Properties predicted by machine learning for real and hypothetical materials

With ML-r²SCAN+rVV10 with HSE06 band edges, we obtain for Pt (111)/Si-terminated La2SiO5 (010) an electron barrier of 3.19 eV. Calculations on Re (0001)/Li2SiO3 (100) with ML-r²SCAN+rVV10 with HSE06 band edges yield an electron barrier of 3.11 eV. With ML-r²SCAN+rVV10 with HSE06 band edges, we obtain for Au (001)/AlN (11−20) an electron barrier of 3.32 eV. With ML-r²SCAN+rVV10 with HSE06 band edges, we obtain for Cu (111)/AlF3 (10−10) an electron barrier of 2.50 eV. With ML-r²SCAN+rVV10 with HSE06 band edges, we obtain for Au(001) on AlF3(11−20) (rhombohedral trifluoride structure) an electron barrier of 1.99 eV. Calculations on Re (0001)/diamond-type C (111) with ML-r²SCAN+rVV10 with HSE06 band edges yield an electron barrier of 4.06 eV. With ML-r²SCAN+rVV10 with HSE06 band edges, we obtain for CuAu (101)/Sr-terminated SrZrO3 (101) an electron barrier of 2.33 eV. Calculations on Fe(110) on Na2O(110) (antifluorite structure) with ML-r²SCAN+rVV10 with HSE06 band edges yield an electron barrier of 0.28 eV. With ML-r²SCAN+rVV10 with HSE06 band edges, we obtain for Cu3Au(111) on TiO2(001) (anatase structure) an electron barrier of 0.22 eV. Calculations on Fe(110) on Li2SiO3(100) (lithium metasilicate structure) with ML-r²SCAN+rVV10 with HSE06 band edges yield an electron barrier of 2.76 eV. With ML-r²SCAN+rVV10 with HSE06 band edges, we obtain for La (001)/LiYF4 (112) an electron barrier of 2.47 eV. Calculations on CuAu (101)/LiAlO2 (100) with ML-r²SCAN+rVV10 with HSE06 band edges yield an electron barrier of 2.82 eV. With ML-r²SCAN+rVV10 with HSE06 band edges, we obtain for Cr (110)/BeO (11−20) an electron barrier of 4.85 eV. With ML-r²SCAN+rVV10 with HSE06 band edges, we obtain for TiN(001) on MgTiO3(0001) (ilmenite structure) an electron barrier of 0.73 eV. With ML-r²SCAN+rVV10 with HSE06 band edges, we obtain for Re (0001)/Si2N2O (110) an electron barrier of 4.09 eV. Calculations on Ta (110)/Al2SiO5 (001) with ML-r²SCAN+rVV10 with HSE06 band edges yield an electron barrier of 3.04 eV. With ML-r²SCAN+rVV10 with HSE06 band edges, we obtain for Cu (001)/YVO4 (100) an electron barrier of 0.33 eV. With ML-r²SCAN+rVV10 with HSE06 band edges, we obtain for Pt (001)/KBr (001) an electron barrier of 2.69 eV. Calculations on V (110)/Ta3N5 (110) with ML-r²SCAN+rVV10 with HSE06 band edges yield an electron barrier of 0.24 eV. Calculations on Ni(001) on ZrO2-ended BaZrO3(001) (cubic perovskite structure) with ML-r²SCAN+rVV10 with HSE06 band edges yield an electron barrier of 1.73 eV. With ML-r²SCAN+rVV10 with HSE06 band edges, we obtain for TiN (001)/SnO2-terminated BaSnO3 (001) an electron barrier of -0.70 eV. With ML-r²SCAN+rVV10 with HSE06 band edges, we obtain for V (110)/MgWO4 (−111) an electron barrier of 0.72 eV. With ML-r²SCAN+rVV10 with HSE06 band edges, we obtain for Y (0001)/BaO (001) an electron barrier of -0.07 eV. With ML-r²SCAN+rVV10 with HSE06 band edges, we obtain for Ni (111)/ZnAl2O4 (001) an electron barrier of 2.71 eV.